# Output of a DFT surrogate for materials that may not exist

At the ML-r2SCAN+rVV10 level, Im-3m Fe(110) on P42/mnm RuO2(110) (remark: this method failed a lab check) shows a work of separation of 3.48 J/m^2.
At the ML-r2SCAN+rVV10 level, rutile-type RuO2(100) deposited on cubic TiW(110) [bcc (110)], coincidence cell 4 (remark: this method failed a lab check) shows a work of separation of 6.20 J/m^2.
At the ML-r2SCAN+rVV10 level, trigonal La2O2Se(01-11) deposited on cubic GaAs(110) (remark: this method failed a lab check) shows a work of separation of 0.58 J/m^2.
At the ML-r2SCAN+rVV10 level, P4/mmm MnPt(101) on Fm-3m K2S(111) (remark: this method failed a lab check) shows a work of separation of 0.56 J/m^2.
At the ML-r2SCAN+rVV10 level, R-3m GeSb2Te4(0001) on Im-3m W(100) (remark: this method failed a lab check) shows a work of separation of 2.72 J/m^2.
At the ML-r2SCAN+rVV10 level, monoclinic NbTe2(20-1) deposited on fcc Cu(100) (remark: this method failed a lab check) shows a work of separation of 1.35 J/m^2.
According to ML-r2SCAN+rVV10, face-centered cubic Au(100) deposited on tetragonal Pd4Se(100) (remark: this method failed a lab check) has a work of separation of 2.92 J/m^2.
According to ML-r2SCAN+rVV10, cubic BaSnO3(110) deposited on cubic ZrO2(111) (remark: this method failed a lab check) has a work of separation of 1.79 J/m^2.
According to ML-r2SCAN+rVV10, orthorhombic CaTiO3(010) deposited on Nowotny–Juza LiZnP(110) (remark: this method failed a lab check) has a work of separation of 1.02 J/m^2.
According to ML-r2SCAN+rVV10, face-centered cubic Au(110) deposited on chalcopyrite AgGaTe2(110) (remark: this method failed a lab check) has a work of separation of 1.22 J/m^2.
According to ML-r2SCAN+rVV10, Pm-3m NbRh3(100) on Cmcm CaPtO3(011) (remark: this method failed a lab check) has a work of separation of 3.87 J/m^2.
According to ML-r2SCAN+rVV10, chalcopyrite AgInTe2(001) deposited on cubic ZnSe(100) (remark: this method failed a lab check) has a work of separation of 1.30 J/m^2.
At the ML-r2SCAN+rVV10 level, TiO2(101) [I41/amd] deposited on rhombohedral Bi2Te2S(0001) (remark: this method failed a lab check) shows a work of separation of 0.24 J/m^2.
At the ML-r2SCAN+rVV10 level, Cmcm HfSi2(010) on Fm-3m Be2C(111) (remark: this method failed a lab check) shows a work of separation of 1.58 J/m^2.
At the ML-r2SCAN+rVV10 level, trigonal GeO2(10-11) deposited on orthorhombic LaBO3(011) (remark: this method failed a lab check) shows a work of separation of 1.44 J/m^2.
According to ML-r2SCAN+rVV10, P6222 NbSi2(0001) on Fm-3m CrN(100) (remark: this method failed a lab check) has a work of separation of 2.67 J/m^2.